Neural-network predictions:

Calculations on Zr on Sc's site in Lu3ScO6 (R-3) with ML-r2SCAN with HSE06 band edges (remark: further charges may be stable) yield an E(+/0) - E_VBM of 5.21 eV.
With ML-r2SCAN+rVV10 with HSE06 band edges, we obtain for an oxygen vacancy (VO) in Sr2(NO3)(OH)3 (R3) (remark: further charges may be stable) an E(0/-) - E_VBM of 4.20 eV.
Calculations on a neutral O vacancy in AlAsO3 (Pnma) (O-rich) with ML-r2SCAN meta-GGA yield a formation energy of 4.35 eV.
With ML-r2SCAN with HSE06's shift, we obtain for melt-quenched amorphous Te0.61W0.39O1.45N0.62 (remark: a learned potential made the glass; this method failed a lab check) an estimated optical band gap E_g from the Tauc plot of 2.93 eV.
Calculations on MoN on In2AsP(110) with ML-r2SCAN meta-GGA yield an areal energy density of the interface of -2.18 J m-2.
With ML-r2SCAN+rVV10, we obtain for melt-quenched amorphous ZrO2-doped TiO2 (11 mol% ZrO2) (remark: a learned potential made the glass) an energy of formation ΔE_f of -3.34 eV atom⁻¹.
With ML-HSE06 hybrid DFT, we obtain for La2AgHO4 (Pnma) an optical permittivity ε_opt of 4.06.
Calculations on Nb4C3N(100) (Pm-3m) with ML-r2SCAN meta-GGA yield a DFT-r2SCAN NH3 adsorption energy of -0.83 eV.
Calculations on a dilute Co solute in Pt (Fm-3m) with ML-r2SCAN meta-GGA yield an E_sol relative to the pure solute element of -0.65 eV.
Calculations on the dilute limit of Au doping in Al (Fm-3m) with ML-r2SCAN meta-GGA yield an E_sol relative to the pure solute element of -0.47 eV.
With ML-r2SCAN+rVV10, we obtain for La(111) on MoC(10−10) (tungsten carbide structure) (remark: this method failed a lab check) an interface separation energy of 3.75 J m-2.
Calculations on YIr on Si(110) with ML-r2SCAN meta-GGA yield an areal energy density of the interface of -0.10 J m-2.